Surrogate-model predictions

Within ML-predicted HSE06, As on Si's site next to Pt on C's site in 4H-SiC (space group P63mc) is found to have a binding energy (energy cost of separating the pair) for (As_Si-Pt_C)^{0} from As_Si^{+} + Pt_C^{-} of 1.26 eV.